Task: estimate the ML-r2SCAN with HSE06's shift result for amorphous La63Te37 oxide (remark: a learned potential made the glass; this method failed a lab check).
Answer: predicted Tauc bandgap E_g 3.81 eV

Task: estimate the ML-r2SCAN with HSE06's shift result for amorphous Ga37Se31Ge19Te13 (remark: a learned potential made the glass; this method failed a lab check).
Answer: predicted Tauc bandgap E_g 0.98 eV

Q: What does ML-r2SCAN with HSE06's shift give for amorphous Si55Ir42Sr3 oxide (remark: a learned potential made the glass; this method failed a lab check)?
A: The predicted Tauc bandgap E_g is 4.20 eV.

Task: estimate the ML-r2SCAN with HSE06's shift result for amorphous Se62Hf28As10 (remark: a learned potential made the glass; this method failed a lab check).
Answer: predicted Tauc bandgap E_g 2.02 eV